* I4/mmm Ba2ZrO4(001) on F-43m GaN(100): ML-r2SCAN+rVV10 with HSE06 band edges valence offset (film less substrate) -1.58 eV
* NaF(100) grown on Ag$_2$BaSnS$_4$(010): ML-r2SCAN+rVV10 with HSE06 band edges valence offset (film less substrate) -3.42 eV
* rhombohedral MoS$_2$(0001) grown on ScAl$_3$N$_4$(010) [wurtzite (11-20)]: ML-r2SCAN+rVV10 with HSE06 band edges valence offset (film less substrate) 0.58 eV
* InGaN$_2$(100) [wurtzite (11-20)] grown on BaO(100), coincidence cell 2: ML-r2SCAN+rVV10 with HSE06 band edges valence offset (film less substrate) 1.47 eV